Estimates for ideal, clean interfaces

surrogate r2SCAN+rVV10 run on Pnma GeS(100) on P63mc CuI(10-10) finished: work of separation = 0.4 J m⁻²
surrogate r2SCAN+rVV10 run on P63/mmc Ta3AlC2(0001) on Pmmn TaNi3(010) finished: work of separation = 5.43 J m⁻²
surrogate r2SCAN+rVV10 run on tetragonal Co2B(101) grown on tetragonal Zr5Te4(100) finished: work of separation = 2.36 J m⁻²
surrogate r2SCAN+rVV10 run on orthorhombic Ru5Si3(100) grown on Heusler Co2FeSi(100) finished: work of separation = 4.94 J m⁻²
surrogate r2SCAN+rVV10 run on cubic ScPd3(110) grown on B2 TbMg(100) finished: work of separation = 3.8 J m⁻²
surrogate r2SCAN+rVV10 run on Pm-3m NdHg(111) on P-6m2 ZrTe(10-10) finished: work of separation = 1.24 J m⁻²
surrogate r2SCAN+rVV10 run on hexagonal Sc5Si3(0001) grown on bcc Li(111) finished: work of separation = 1.84 J m⁻²
surrogate r2SCAN+rVV10 run on hexagonal C(0001) grown on NaCl-type ThGe(100) finished: work of separation = 0.41 J m⁻²